Output of a DFT surrogate for known or invented materials (not simulated directly):

## AgHg2AlSe4 in Cm
ML-r2SCAN+rVV10 results
cohesive energy including spin-orbit coupling: 2.79 eV per atom

## InPt2Sb6 in Immm
ML-DFT (r2SCAN) results
cohesive energy including spin-orbit coupling: 3.35 eV per atom

## intermetallic Mg2Ir3Ga3 in Amm2
ML-DFT (r2SCAN) results
cohesive energy including spin-orbit coupling: 4.32 eV per atom

## Sc3Zn2PdSi3 (scandium zinc palladium silicide) in P-62m
ML-DFT (r2SCAN) results
cohesive energy including spin-orbit coupling: 4.42 eV per atom

## PtTlF6 in P-1
ML-DFT (r2SCAN) results
cohesive energy including spin-orbit coupling: 3.16 eV per atom

## intermetallic LaCu8 in I4/mmm
ML-DFT (r2SCAN) results
cohesive energy including spin-orbit coupling: 3.88 eV per atom

## AsBi6In6Sn9Ta9 in Pnnm
ML-r2SCAN+rVV10 results
cohesive energy including spin-orbit coupling: 4.24 eV per atom

## SrZn8CuBi4Ir6 in Amm2
ML-DFT (r2SCAN) results
cohesive energy including spin-orbit coupling: 3.27 eV per atom

## intermetallic VMoCr2 in P4/mmm
ML-DFT (r2SCAN) results
cohesive energy including spin-orbit coupling: 4.26 eV per atom

## RbTl2MnF5 (rubidium thallium manganese fluoride) in Immm
ML-DFT (r2SCAN) results
cohesive energy including spin-orbit coupling: 3.68 eV per atom

## Bi6O16Se2Zn in C2
ML-DFT (r2SCAN) results
cohesive energy including spin-orbit coupling: 3.55 eV per atom

## HgSrCuSb2 in Cmc21
ML-r2SCAN+rVV10 results
cohesive energy including spin-orbit coupling: 2.86 eV per atom